Estimates, from a fitted model

Table. ML-estimated fundamental gap [eV].
Cs$_3$O$_9$P$_5$ is 5.68
S$_{0.27}$Bi$_{0.42}$Sb$_{1.58}$Se$_{2.73}$ is 1.00
Cu2Sn0.14Si0.86S3 (Cc) is 2.02
SrSbO$_2$I is 3.23
Rb2SeBr6 (Fm-3m) is 2.04
BaLa$_6$Yb$_2$Ag$_2$Se$_{14}$ is 1.43
tetragonal Ba$_{1.9}$Sr$_{0.1}$PbO$_4$ (I4/mmm) is 1.58
RbTaTe$_2$S$_7$ is 1.78
Cu0.1Zn1.9P2O7 is 4.13
MgCuSbTe$_3$ is 0.61
NiO0.25S0.75 is 0.76
Mg0.25Cd0.75In2Se2S2 is 2.00
Sr$_3$Bi$_2$S$_7$ is 1.37
orthorhombic ScSiAgO$_4$ (Pna2$_1$) is 4.08
Fe$_{1.8}$Tm$_{0.2}$GeO$_4$ is 2.30
Cs$_{0.06}$Rb$_{1.94}$MgF$_4$ is 9.94
NaCr(MoO4)2 is 2.37
Cs2AgHoCl5.9Br0.1 is 5.16
EuZr$_{0.9}$Co$_{0.1}$S$_3$ is 1.11
Cu$_{1.85}$Zn$_{0.66}$Cd$_{0.44}$SnS$_{4.05}$Se$_{0.05}$ is 1.40
Bi$_3$Cl$_{0.25}$Br$_{0.75}$O$_4$ is 2.79
La2Tc2O7 is 1.22
Bi$_2$S$_{0.95}$Se$_{0.05}$Br$_2$O$_{11}$ is 3.91
Al$_2$Pb$_2$O$_7$ is 2.62